At the ML-r2SCAN+rVV10 level, the Ag(100)–ML PdSe2 interface shows a rigid work of separation of 1.00 J m-2.

At the ML-r2SCAN+rVV10 level, monolayer h-BN on Pd(100) shows a rigid work of separation of 0.62 J m-2.

According to ML-r2SCAN+rVV10, monolayer h-BN on Pt(100) has a rigid work of separation of 0.52 J m-2.

At the ML-r2SCAN+rVV10 level, the Ti(0001)–ML MoS2 interface shows a rigid work of separation of 2.98 J m-2.

At the ML-r2SCAN+rVV10 level, the Nb2CS2–ML WSe2 interface shows a rigid work of separation of 0.36 J m-2.

According to ML-r2SCAN+rVV10, monolayer GeS on Y(10-10) has a rigid work of separation of 5.11 J m-2.

At the ML-r2SCAN+rVV10 level, the TaN(110)–ML Bi2Se3 interface shows a rigid work of separation of 4.51 J m-2.

According to ML-r2SCAN+rVV10, the AuIn2(111)–ML ZrNCl interface has a rigid work of separation of 0.29 J m-2.